Estimated by a model fitted to DFT

Compound & Method & Remark & Work of separation [J/m²] \\
\hline
tetragonal diplatinum silicide (112)/cubic barium zirconate (100) interface & ML-predicted r2SCAN+rVV10 & this method failed a lab check: work of separation & 1.3 \\
CsCl-type VTc(100)/hexagonal Nb$_3$S$_4$(10-10) interface & ML-predicted r2SCAN+rVV10 & - & 2.8 \\
cubic FeCo(110)/monoclinic titanium monoxide (201) interface & ML-predicted r2SCAN+rVV10 & - & 3.3 \\
orthorhombic Fe$_3$Al$_2$Si$_4$(021)/orthorhombic zirconium digermanide (010) interface & ML-predicted r2SCAN+rVV10 & - & 3.1 \\
cubic tantalum nitride (100)/B2 YbIn(110) interface & ML-predicted r2SCAN+rVV10 & - & 2 \\
face-centered cubic rhodium(100)/tetragonal potassium azide (112) interface & ML-predicted r2SCAN+rVV10 & this method failed a lab check: work of separation & 0.8 \\
orthorhombic iron diselenide (101)/tetragonal copper indium sulfide (101) interface & ML-predicted r2SCAN+rVV10 & - & 0.6 \\
tetragonal copper cadmium tin sulfide (001)/orthorhombic Sr$_3$Sn$_2$O$_7$(100) interface & ML-predicted r2SCAN+rVV10 & - & 0.7 \\
I4/mmm ZrH2(101) on Pm-3m BaZrO3(100) & ML-predicted r2SCAN+rVV10 & this method failed a lab check: work of separation & 1.4 \\
face-centered cubic lead(100)/cubic MgPd(110) interface & ML-predicted r2SCAN+rVV10 & - & 1.5 \\
hexagonal tungsten carbide (10-11)/orthorhombic zinc monoarsenide (100) interface & ML-predicted r2SCAN+rVV10 & this method failed a lab check: work of separation & 2.4 \\
hexagonal tantalum diboride (10-11)/cubic lead sulfide (100) interface & ML-predicted r2SCAN+rVV10 & this method failed a lab check: work of separation & 1.2 \\
rhombohedral Ti$_8$C$_5$(01-15)/orthorhombic Nb$_2$B$_3$(010) interface & ML-predicted r2SCAN+rVV10 & - & 4.4 \\
1T-PtTe$_2$(0001)/cubic Co$_2$MnGa(111) interface & ML-predicted r2SCAN+rVV10 & - & 2.4 \\
Pm-3n Nb3Sn(110) on Fm-3m HfB12(110) & ML-predicted r2SCAN+rVV10 & - & 5.9 \\
hexagonal lanthanum(0001)/hexagonal Hf$_3$Al$_3$C$_5$(0001) interface & ML-predicted r2SCAN+rVV10 & - & 2.3 \\
Fd-3m ZrMo2(111) on P-6m2 MoC(10-10) & ML-predicted r2SCAN+rVV10 & - & 5.6 \\
hexagonal LaCu$_2$(0001)/cubic manganese sulfide (100) interface & ML-predicted r2SCAN+rVV10 & this method failed a lab check: work of separation & 1.4 \\
orthorhombic molybdenum digermanide (001)/monoclinic Ni$_3$Sn$_4$(20-1) interface & ML-predicted r2SCAN+rVV10 & - & 2.5 \\
Pm-3m ScPt(111) on P63/mmc Ta2AlC(0001) & ML-predicted r2SCAN+rVV10 & - & 3.9 \\
I4/mcm Mo2B(101) on P42/mnm TaO2(110) & ML-predicted r2SCAN+rVV10 & - & 2.5 \\
tetragonal copper dialuminide (110)/hexagonal cadmium selenide (10-10) interface & ML-predicted r2SCAN+rVV10 & this method failed a lab check: work of separation & 1 \\
face-centered cubic thorium(111)/orthorhombic lanthanum yttrium oxide (110) interface & ML-predicted r2SCAN+rVV10 & this method failed a lab check: work of separation & 1.5 \\
interface between palladium(001) and dimolybdenum carbide (101) (ζ-Fe2N structure) & ML-predicted r2SCAN+rVV10 & this method has passed no lab check, and failed one on pairs that react & 4 \\